Estimates, from a fitted model

For the model, TlI3 gets an ML-estimated melting temperature of 560 K.
Zn2Ru is known to have a room-temperature ML-estimated melting point of 1403 K.
Q: What is the ML-estimated melting temperature T_m of AgSn?
A: 621 kelvins.